These calculated values have been blurred a little, so none is exact.

Modelling monolayer PtSe2 stacked on monolayer TiNBr with approximate r2SCAN+rVV10 with HSE06 band edges, one finds that the conduction band discontinuity ΔE_c (positive if higher in the top layer) is 0.9 eV.
Based on approximate r2SCAN+rVV10 with HSE06 band edges, the conduction band discontinuity ΔE_c (positive if higher in the top layer) for monolayer GaS stacked on monolayer ZrS3 is estimated at 1.14 eV.
Note that the approximate r2SCAN+rVV10 with HSE06 band edges conduction band discontinuity ΔE_c (positive if higher in the top layer) for monolayer PtSe2 stacked on monolayer GaTe is -0.4 eV.
Note that the approximate r2SCAN+rVV10 with HSE06 band edges conduction band discontinuity ΔE_c (positive if higher in the top layer) for monolayer MoS2 stacked on monolayer In2Se3-tet is -0.36 eV.
Approximate r2SCAN+rVV10 with HSE06 band edges conduction band discontinuity ΔE_c (positive if higher in the top layer) for BiITe on WSeS: about -0.11 eV.
For the conduction band discontinuity ΔE_c (positive if higher in the top layer) for monolayer GaTe stacked on monolayer BiOBr, the approximate r2SCAN+rVV10 with HSE06 band edges value is 0.94 eV.
Here the conduction band discontinuity ΔE_c (positive if higher in the top layer) for In2Se3-tet on CdI2 is given by approximate r2SCAN+rVV10 with HSE06 band edges as -0.50 eV.
For the conduction band discontinuity ΔE_c (positive if higher in the top layer) of HgI2 on ZrS3, approximate r2SCAN+rVV10 with HSE06 band edges yields about 0.3 eV.
For reference, the approximate r2SCAN+rVV10 with HSE06 band edges conduction band discontinuity ΔE_c (positive if higher in the top layer) for MoS2 on Mo0.75W0.25Se2 is -0.7 eV.
Approximate r2SCAN+rVV10 with HSE06 band edges puts the conduction band discontinuity ΔE_c (positive if higher in the top layer) for monolayer PdSe2 stacked on monolayer MoSe2 at 0.3 eV.
For monolayer SrFI stacked on monolayer SiH, the conduction band discontinuity ΔE_c (positive if higher in the top layer) at the approximate r2SCAN+rVV10 with HSE06 band edges level of theory is 0.89 eV.
If you need the conduction band discontinuity ΔE_c (positive if higher in the top layer) for monolayer PtS2 stacked on monolayer MoxW1−xTe2 (x = 0.5), approximate r2SCAN+rVV10 with HSE06 band edges gives about -0.31 eV.
With the approximate r2SCAN+rVV10 with HSE06 band edges functional, the conduction band discontinuity ΔE_c (positive if higher in the top layer) for monolayer MgI2 stacked on monolayer ZrSe2 works out to about 2.24 eV.
